Surrogate-model predictions

[ML-estimated HSE06] anatase TiO2, interstitial Se in the -2 charge state: migration barrier = 1.09 eV